{"formula": "interface between EuSi₂ and Si(111), with segregated Y", "xc": "ML-r2SCAN with HSE06 band edges", "remark": "this method failed a lab check", "electron barrier [eV]": 0.4}
{"formula": "interface between IrSi and diamond(111)", "xc": "ML-r2SCAN with HSE06 band edges", "remark": "this method failed a lab check", "electron barrier [eV]": 4.6}
{"formula": "interface between Nb₃Au₂ and AlGaN₂(0001)", "xc": "ML-r2SCAN with HSE06 band edges", "remark": "this method failed a lab check", "electron barrier [eV]": 1.2}
{"formula": "interface between NbIr₃ and In₂AsP(001)", "xc": "ML-r2SCAN with HSE06 band edges", "remark": "this method failed a lab check", "electron barrier [eV]": 0.0}